# Output of a DFT surrogate

crystal  space group  functional  energy offset of the second conduction band from the first [eV]
K4Zn2SnO10  P212121  ML-DFT (r2SCAN)  0.07